Estimates, from a fitted model

This thesis concerns Zn0.6042Hg0.4028Te0.945Sb0.049, which has an ML-estimated refractive index n of 3.3.
Ca0.3038Zn0.1013Sr0.336Ba0.259F2 features an ML-estimated refraction index of 1.47.